Approximate values from a learned model

TiHf in contact with a-HfO2 by ML-r2SCAN (remark: a learned potential made the glass) → unrelaxed W_sep 4.1 J m-2
crystalline Zr3TaC4 in contact with a-HfO2 by ML-r2SCAN (remark: a learned potential made the glass) → unrelaxed W_sep 1.8 J m-2
Ni3Al on amorphous ZrO2 by ML-r2SCAN (remark: a learned potential made the glass) → unrelaxed W_sep 2.0 J m-2
crystalline Nb3MoN4 on amorphous HfO2 with 4.5 O/nm² between them by ML-r2SCAN (remark: a learned potential made the glass) → unrelaxed W_sep 4.3 J m-2
crystalline MoLiCd2 in contact with a-ZrO2 by ML-r2SCAN (remark: a learned potential made the glass) → unrelaxed W_sep 2.0 J m-2
La3Si in contact with a-Al2O3 by ML-r2SCAN (remark: a learned potential made the glass) → unrelaxed W_sep 3.0 J m-2
Ca3Y on amorphous HfSiO4 by ML-r2SCAN (remark: a learned potential made the glass) → unrelaxed W_sep 3.0 J m-2
NiZn in contact with a-Al2O3, with 2 interfacial O atoms per nm² by ML-r2SCAN (remark: a learned potential made the glass) → unrelaxed W_sep 1.8 J m-2
crystalline Ru in contact with a-SiO2 by ML-r2SCAN (remark: a learned potential made the glass) → unrelaxed W_sep 0.7 J m-2
Ca3Cr in contact with a-Al2O3 by ML-r2SCAN (remark: a learned potential made the glass) → unrelaxed W_sep 2.9 J m-2
largely disordered BaW in contact with a-ZrO2 by ML-r2SCAN (remark: a learned potential made the glass) → unrelaxed W_sep 3.1 J m-2
Fe3Hf on amorphous ZrO2 by ML-r2SCAN (remark: a learned potential made the glass) → unrelaxed W_sep 3.4 J m-2
largely disordered Hf3Pd on amorphous HfO2 by ML-r2SCAN (remark: a learned potential made the glass) → unrelaxed W_sep 4.1 J m-2
crystalline Os in contact with a-ZrO2 by ML-r2SCAN (remark: a learned potential made the glass) → unrelaxed W_sep 1.7 J m-2
La3Ru in contact with a-HfO2, with 7 interfacial O atoms per nm² by ML-r2SCAN (remark: a learned potential made the glass) → unrelaxed W_sep 3.3 J m-2
largely disordered TiZr in contact with a-ZrO2 by ML-r2SCAN (remark: a learned potential made the glass) → unrelaxed W_sep 4.8 J m-2